Machine-learning estimates, not calculations

{"compound": "orthorhombic Y4C5(110) on a tetragonal Mn2Au(001) substrate", "method": "surrogate r²SCAN+rVV10", "W_sep [J m⁻²]": 2.37}
{"compound": "hexagonal Ru(10-10) on an orthorhombic CaAg(001) substrate", "method": "surrogate r²SCAN+rVV10", "W_sep [J m⁻²]": 2.8}